Task: estimate the ML-r2SCAN result for a neutral missing oxygen atom in Mg3Ni4ScIr8O24 in R3 (O-rich conditions).
Answer: E_f 3.23 eV